Calculated results with some random noise added

approximate HSE06 run on monoclinic HfO2, complex of Ca at a site normally held by Hf and a vacancy left by a missing O atom at nearest-neighbour separation (remark: the host may rearrange around Ca_Hf–v_O(+2); a lower state of Ca_Hf–v_O(+2) may be missing; the host may rearrange around Ca_Hf(0)) finished: defect-pair binding energy for Ca_Hf(0) + v_O(+2) → Ca_Hf–v_O(+2) = 0.86 eV
approximate HSE06 run on corundum (Al2O3), C_O-F_O pair finished: energy of the +2/+1 transition above the valence band top = 2.44 eV